Predictions of a model fitted to DFT for materials that may not exist (not first-principles results)

Within ML-r2SCAN, Y$_{61}$W$_{34}$B$_{5}$ glass (at.%) (remark: a learned potential made the glass; the modulus is about 15% above a fully relaxed glass's) is found to have a Young's modulus of 55 GPa.